Approximate values from a learned model for real and hypothetical materials (not calculations):

formula & symmetry & functional & energy offset of the next same-spin conduction band [eV] \\
\hline
Rb3Li2UI9 & P-3m1 & ML-r²SCAN+U & 0.04 \\
rhombohedral Y$_2$AgIrO$_6$ & #146 & ML-DFT (r2SCAN) & 0.08 \\